ML estimates for known or invented materials (not calculations).

Within ML-r2SCAN, Hf$_{5}$Si$_{3}$N in P6$_{3}$/mcm is found to have an elastic constant (C33) of 312 GPa.
Within ML-r2SCAN, Pd$_{14}$Sn$_{3}$Zn$_{3}$Nb$_{3}$Ti$_{9}$ in Amm2 is found to have an elastic constant (C33) of 239 GPa.